Machine-learning estimates:

At the ML-r2SCAN level, a (111) slab of VFe2 (Fd-3m) shows a surface energy σ of 2.65 J m⁻².
At the ML-r2SCAN+rVV10 level, a (100) slab of Rb3SbSe3 (P213) shows a surface energy σ of 0.27 J m⁻².